Estimates for ideal, clean interfaces

[ML-estimated r²SCAN+rVV10] P63/mmc Hf(0001) on P-3m1 Ag2F(01-11): work of interfacial separation = 3.77 J/m^2